{"formula": "yttrium in silver at 400 K", "xc": "ML-r²SCAN", "ΔG_seg (bulk → GB) [eV]": -0.48}